Approximate values: calculated results with some random noise added.

Using approximate r2SCAN+rVV10, we find that the interfacial work of separation for monoclinic Nb2O5(100)/rhombohedral MoS2(0001) is 0.6 J/m^2.
For Fd-3m TiW(100) [bcc (100)] on P4/nmm BaZrN2(001) (remark: this method failed a lab check: work of separation), approximate r2SCAN+rVV10 gives the interfacial work of separation as 1.94 J/m^2.
Result for tetragonal MoO2(101)/ferroelectric orthorhombic HfO2(210) (remark: this method failed a lab check: work of separation), approximate r2SCAN+rVV10 level, interfacial work of separation: about 1.61 J/m^2.
Result for P4/nmm InBi(001) on I41/amd LuVO4(110) (remark: this method failed a lab check: work of separation), approximate r2SCAN+rVV10 level, interfacial work of separation: about 0.62 J/m^2.
The interfacial work of separation for P63/mmc Sc2O2S(0001) on Pnma LaYO3(110), according to approximate r2SCAN+rVV10, is 0.83 J/m^2.
We consider trigonal Ge2Sb2Te5(0001)/GaSe(0001) (P6_3/mmc), for which the approximate r2SCAN+rVV10 interfacial work of separation is 0.06 J/m^2.
Within the approximate r2SCAN+rVV10 approximation, the interfacial work of separation for Au(001)/O-terminated delafossite-structured PdCoO2(0001) takes the value about 2.29 J/m^2.
The approximate r2SCAN+rVV10 interfacial work of separation for orthorhombic FeAl3Si2(100)/monoclinic ZrO2(110) (remark: this method failed a lab check: work of separation) is 1.61 J/m^2.
With approximate r2SCAN+rVV10, the interfacial work of separation for Cr(110)/anti-rutile-structured Ti2N(111) is 3.53 J/m^2.
With approximate r2SCAN+rVV10, the interfacial work of separation for Cmcm Zr3AlN(001) on Fddd TiSi2(111) is about 2.9 J/m^2.
The interfacial work of separation that approximate r2SCAN+rVV10 assigns to pyrite-type RuSe2(100)/tetragonal SnO(001) is about 0.75 J/m^2.
Within the approximate r2SCAN+rVV10 approximation, the interfacial work of separation for trigonal Ni2In3(0001)/orthorhombic Sb2S3(100) (remark: this method failed a lab check: work of separation) takes the value about 1.66 J/m^2.
Approximate r2SCAN+rVV10 puts the interfacial work of separation for Pnma La2TiO5(001) on F-43m CdTe(110) at 0.04 J/m^2.
